SrPdPtSi₂ (space group P4/nmm, No. 129) by ML-r2SCAN meta-GGA => ΔEf with SOC -0.89 eV/atom
Fe₂Cu₂Sb₇IrO₁₈ (space group Cc, No. 9) by ML-r2SCAN meta-GGA => ΔEf with SOC -1.31 eV/atom